LaB6 on H-terminated diamond(001); ML-r²SCAN with HSE06 band edges (remark: this method failed a lab check); n-SBH: 4.30 eV
B<sub>2</sub>HfO<sub>7</sub>Ti (#5), Hf-on-Ti antisite defect (Hf<sub>Ti</sub>), at the defect's most favorable μ limit; ML-r²SCAN with HSE06 band edges (remark: further charges may be stable); formation energy with the Fermi level at midgap: -0.07 eV